Surrogate-model predictions for real and hypothetical materials (not calculations):

With ML-r2SCAN+rVV10, we obtain for Sr3Rh2Bi4 (C2/m) a least unscreened plasma energy over polarisations of 1.53 eV.

With ML-r2SCAN+rVV10, we obtain for Y₄AsSbTe₂ (P2/m) a least unscreened plasma energy over polarisations of 3.47 eV.